# Properties predicted by machine learning for known or invented materials

Q: What does ML-DFT (r2SCAN) give for Sc4CoNi [Pnma]?
A: The universal anisotropy index is 0.77.